Neural-network predictions (not simulated directly)

When a (10-11) slab of RaSe3O4 in P-62c is calculated with an ML model of the study of adsorption in HSE06 (starting from r2SCAN's structures), the adsorption energy of NH3 by HSE06 is -0.90 eV. When P4132 Mo3Al2C(110) on Fm-3m MgS(100) is calculated with ML-r2SCAN+rVV10 with HSE06 band edges (remark: this method failed a lab check), the electron barrier is 1.13 eV. When interstitial Sr (Sr_{i}) in Sr4Zr3TiO12 in I4mm is calculated with an ML model of the study of a defect (r2SCAN, against HSE06's band edges) (remark: further charges may be stable), the defect's formation energy in mid-gap, under the growth that favours it is 0.82 eV. We ran ML-r2SCAN+rVV10 on CeCuS2 in P21/c and found that its mean lattice thermal conductivity with one isotope of each element at 300 K by the Boltzmann equation in r2SCAN is 1.45 W/(m K). We ran ML-r²SCAN on a neutral O-site vacancy (V_{O}) in AlMnO2 in R-3m (O-rich) and found that its defect formation energy is 5.73 eV. We ran ML-r²SCAN on a single manganese impurity atom in Au and found that its heat of solution from its element is -0.88 eV. When amorphous Mg57Al38Ti5 oxide is calculated with an ML model of a learned potential, the density is 2.97 g/cm³. When an interstitial Zn atom (Zn_{i}) in C13H12ClNO in P21 is calculated with an ML model of the study of a defect (r2SCAN, against HSE06's band edges) (remark: further charges may be stable), the defect's formation energy in mid-gap, under the growth that favours it is 3.18 eV. When Nb4V2Si5 in Cmmm is calculated with ML-r²SCAN (remark: without LO-TO splitting), the top optical phonon is 479 cm⁻¹. When a neutral S-site vacancy (V_{S}) in Y2In2S3 in I213 (S-rich) is calculated with ML-r2SCAN+rVV10, the defect formation energy is 3.72 eV. When a (101) slab of Sr2CaN2 in Ibam (from the bulk band edges) is calculated with ML-HSE06, the ionization potential is 2.30 eV. When the a-Zn0.8Al0.2O1.1/4H-SiC interface is calculated with ML-r2SCAN with hybrid band edges (remark: a learned potential made the glass; this method failed a lab check), the electron barrier is -1.38 eV. When Ba2NbO(PO4)2H in P4/mnc is calculated with ML-r²SCAN, the static permittivity is 10.4. We ran ML-r2SCAN+rVV10 with HSE06 band edges on a Si-site vacancy (V_{Si}) in SiAs2Se4 in R-3m (remark: further charges may be stable) and found that its transition level above valence band (0/-1) is 0.02 eV. We ran ML-r2SCAN+rVV10 on amorphous Zr52Al20Ta15Hf13 oxide (remark: a learned potential made the glass) and found that its density is 6.17 g/cm³. We ran ML-r2SCAN+rVV10 on SrCa3Se4 in P63/mmc (at 300 K) and found that its isotopically pure lattice thermal conductivity is 7.3 W/(m K).